Approximate values: calculated results with some random noise added.

With the approximate HSE06 + spin-orbit coupling functional, the change in electron barrier height (ΔΦB,n) for the Sb_Si defect coordinated to 1 Ge and 3 Si at site 1 in plane 4 of Si₀.₅Ge₀.₅/a-Ti₀.₅₀(Si,Ge)0.50 junction sample 21 works out to -0.7 eV.
We report the approximate r²SCAN partitioning energy (bulk Si minus bulk Si₀.₇₅Ge₀.₂₅) for substitutional Te on Ge or Si sites at the Si/Si₀.₇₅Ge₀.₂₅(001) heterointerface (impurity sheet density 1.66×10¹⁴ cm⁻²) (remark: the alloy is an ordered stand-in) as -0.06 eV.
For the binding energy for La_Zr[1-] + Mg_Zr[2-] -> (La_Zr–Mg_Zr)[3-] (energy cost of separating the pair) of La on Zr's site next to Mg on Zr's site in monoclinic ZrO2 (P21/c), approximate r²SCAN yields about -0.1 eV.
With the approximate r²SCAN functional, the relative energy of the most stable configuration found at 3.74 Å separation (q = 0, closest pair set to zero) for the Al-F pair (Al_Hf–F_O) in HfZrO₄ (HZO) (Pc, #7, ordered alloy phase) works out to about 0.46 eV.
For the interface between the Si₀.₅Ge₀.₅ film and the Si(001) substrate (remark: the alloy is an ordered stand-in), we find the approximate HSE06 VBO (Si₀.₅Ge₀.₅ − Si) to be about 0.44 eV.
For a system consisting of indium substituted for aluminum or gallium at the interface between Al₀.₅Ga₀.₅As and the GaAs(001) substrate (impurity sheet density 1.56×10¹⁴ cm⁻²), the approximate HSE06 total energy with the impurity replacing Ga in the first atomic layer of Al₀.₅Ga₀.₅As minus that with it at the main interface site is 0.0 eV.
For reference, the approximate r²SCAN segregation energy from bulk Ge for Al in place of Ge at the interface of GaAs on Ge(001) (0.78×10¹⁴ per cm²) is -0.7 eV.
In the approximate r2SCAN+rVV10 with HSE06 band edges description of marcasite-type OsSb₂(110)/tetragonal CuBSe₂(101), the VBO (OsSb₂ − CuBSe₂) is -0.38 eV.
For the relative energy when substituting for Ge in the first Ge atomic layer (main interface site = 0) of a substitutional Te impurity (Ge or Si site) at the Ge-on-Si(111) interface (impurity sheet density 1.95×10¹⁴ cm⁻²), approximate r²SCAN yields 0.22 eV.
Turning to Cmc21 Bi2SiO5(100) on Pa-3 PtP2(110), the approximate r2SCAN+rVV10 interfacial work of separation amounts to about 1.89 J m-2.
For the VBO (HfSe₂ − PtTeS) for a PtTeS/HfSe₂ heterobilayer (remark: this method failed a lab check: barrier for holes), the approximate r2SCAN+rVV10 with HSE06 band edges value is about 0.13 eV.
With exchange and correlation described by approximate HSE06, the highest solute-jump saddle-point energy Esp for the C–vacancy pair moving on the O sublattice in polar orthorhombic hafnia (doubly negative) is about 2.49 eV.
The approximate r²SCAN result for the solute-vacancy binding energy (positive when binding is favorable) of the Ge–vacancy pair moving on the Ta sublattice in bcc tantalum metal is about 0.5 eV.
Q: What is the approximate r²SCAN segregation energy from bulk In₀.₅Ga₀.₅P for antimony substituted for arsenic or phosphorus at the interface between In₀.₅Ga₀.₅P and the GaAs(001) substrate (impurity sheet density 0.78×10¹⁴ cm⁻²)? A: -0.1 eV.
Applied to β-Ga2O3/β-Al1.5Ga0.5O3 on β-AlGaO3(010) (remark: this method failed a lab check: barrier for holes), approximate dielectric-dependent hybrid + spin-orbit coupling gives the VBO (β-Ga₂O₃ − β-Al₁.₅Ga₀.₅O₃) as about 0.09 eV.
For Al on Si's site next to Zr on Si's site in alpha-quartz SiO2 (P3221), the ε(1-/0) − Ev at the approximate HSE06 level of theory is 2.03 eV.
Density functional theory with approximate r2SCAN+rVV10 with HSE06 band edges puts the VBO (MoS₂ − LaSF) for hexagonal MoS₂(0001)/PbFCl-type LaSF(001) at about 0.68 eV.
Going by approximate HSE06, the binding energy for Ca_Hf[2-] + W_Hf[2+] -> (Ca_Hf–W_Hf)[0] (energy cost of separating the pair) for the Ca-W pair (Ca_Hf–W_Hf) in monoclinic hafnia (P2₁/c, #14) should be 1.44 eV.
